Estimated by a model fitted to DFT

| Compound | Method | Ideal work of separation [J/m^2] |
|---|---|---|
| β-W(111)/cubic YH2(111) junction | ML-predicted r2SCAN+rVV10 | 3.2 |
| tetragonal V8N(100)/orthorhombic LaRh(010) junction | ML-predicted r2SCAN+rVV10 | 2.9 |